Surrogate-model predictions

{"compound": "α-quartz SiO2", "system": "Se_O-Cu_i complex", "method": "estimated HSE06", "fixed-charge binding energy (q = -1) [eV]": 0.83}
{"compound": "CuAu-I ordered InGaAs2", "system": "vacancy on the Ga sublattice next to Li on the In sublattice, an ordered alloy", "method": "surrogate HSE06", "binding energy, neutral complex from neutral partners [eV]": 0.92}
{"compound": "wurtzite AlN", "system": "complex of an Al_N substitution and Mn on the Al site", "method": "ML-predicted HSE06", "binding energy (positive if they attract) (Al_N(-2) + Mn_Al(-1) → Al_N–Mn_Al(-3)) [eV]": 0.07}
{"compound": "2H-WSe2", "system": "substitutional F on the Se sublattice next to a Na_i interstitial", "method": "surrogate HSE06", "complex binding energy with E_F at the valence band's top [eV]": -0.31}
{"compound": "4H-SiC", "space_group": "P63mc", "system": "Ag on C's site next to Ga on Si's site", "method": "estimated HSE06", "complex binding energy, Ag_C(0) + Ga_Si(-1) → Ag_C–Ga_Si(-1) [eV]": 0.53}
{"compound": "diamond-cubic Ge", "space_group": "Fd-3m", "system": "Al_Ge substitution next to F replacing a Ge atom", "method": "surrogate HSE06", "charge-neutral pair binding energy [eV]": 1.97}
{"compound": "θ-Al2O3", "system": "Zn occupying one Al site directly beside N substituting for O", "method": "ML-HSE06", "binding energy (attraction positive) for N_O(+2) + Zn_Al(+1) → N_O–Zn_Al(+3) [eV]": 1.88}
{"compound": "monoclinic HfO2", "space_group": "P21/c", "system": "nearest-neighbour pair of a vacancy on the Hf sublattice and P occupying one O site", "method": "ML-HSE06", "binding energy (positive if they attract) (between neutral defects) [eV]": 7.14}
{"compound": "2H-WS2", "system": "first-neighbour pair formed by a single S interstitial and substitutional Se on the S site", "method": "ML-estimated HSE06", "association energy for Se_S(0) + S_i(0) → Se_S–S_i(0) [eV]": -0.04}
{"compound": "cubic BAs", "system": "interstitial K next to interstitial K", "method": "ML-HSE06", "binding energy in the neutral charge state [eV]": -0.01}
{"compound": "cubic diamond (C)", "system": "Zr occupying one C site with an extra H atom between lattice sites as its nearest neighbour", "method": "estimated HSE06", "binding energy (positive if they attract) (Zr_C(0) + H_i(+1) → Zr_C–H_i(+1)) [eV]": 1.48}
{"compound": "wurtzite ZnO", "system": "La occupying one Zn site and C occupying one O site on neighbouring sites", "method": "ML-HSE06", "binding energy (positive if they attract) (C_O(+3) + La_Zn(+1) → C_O–La_Zn(+4)) [eV]": -0.52}
{"compound": "α-SnO", "space_group": "P4/nmm", "system": "nearest-neighbor pair of a Co atom at an interstitial site and a Ga atom occupying a Sn site", "method": "ML-estimated HSE06", "reaction energy gain for Ga_Sn(-1) + Co_i(+2) → Ga_Sn–Co_i(+1) [eV]": 0.87}
{"compound": "zinc-blende GaAs", "space_group": "F-43m", "system": "complex of Ta replacing a Ga atom and a K interstitial", "method": "ML-predicted HSE06", "binding energy at E_F = mid-gap [eV]": -0.04}
{"compound": "zinc-blende InP", "system": "nearest-neighbor pair of interstitial Fe and C at a P site", "method": "ML-predicted HSE06", "binding energy evaluated at the valence band's top [eV]": 1.14}
{"compound": "B1 MgO", "system": "C_Mg-Sc_Mg pair", "method": "ML-HSE06", "binding energy (attraction positive) for C_Mg(+2) + Sc_Mg(+1) → C_Mg–Sc_Mg(+3) [eV]": -0.17}
{"compound": "tetragonal SrTiO3", "system": "complex of an Ag_Ti substitution and interstitial Cl", "method": "ML-predicted HSE06", "binding energy of the complex formed via Ag_Ti(-1) + Cl_i(+1) → Ag_Ti–Cl_i(0) [eV]": 0.68}
{"compound": "crystalline InGaZnO4, with Ga and Zn ordered in rows", "system": "Li on Zn's site next to Na on In's site", "method": "ML-predicted HSE06", "energy lowering upon pairing, Li_Zn(-1) + Na_In(-2) → Li_Zn–Na_In(-3) [eV]": -0.75}
{"compound": "2H-MoS2", "system": "interstitial C next to interstitial Cr", "method": "ML-HSE06", "binding energy for C_i(0) + Cr_i(+1) → C_i–Cr_i(+1) [eV]": 1.62}
{"compound": "hexagonal La2O3", "space_group": "P-3m1", "system": "Si_O substitution paired with an extra, interstitial sodium atom", "method": "ML-HSE06", "fixed-charge binding energy for Si_O(0) + Na_i(+1) → Si_O–Na_i(+1) [eV]": 0.33}
{"compound": "bixbyite Y2O3", "system": "first-neighbour pair formed by a single O vacancy and Sc occupying one Y site", "method": "ML-predicted HSE06", "fixed-charge binding energy (q = +2) [eV]": 0.48}
{"compound": "zinc-blende ZnSe", "system": "nearest-neighbor pair of Si at a Zn site and Si in place of one Se atom", "method": "surrogate HSE06", "energy gain upon Si_Se(-2) + Si_Zn(+2) → Si_Se–Si_Zn(0) [eV]": 2.36}
{"compound": "rutile SnO2", "system": "Ca_Sn-Sr_Sn complex", "method": "ML-estimated HSE06", "binding energy with the Fermi level at the valence band's top [eV]": 1.28}
{"compound": "Si2N2O", "space_group": "Cmc21", "system": "complex of a Na_Si substitution and a V_Si vacancy", "method": "ML-predicted HSE06", "complex binding energy for total charge -1 [eV]": 3.25}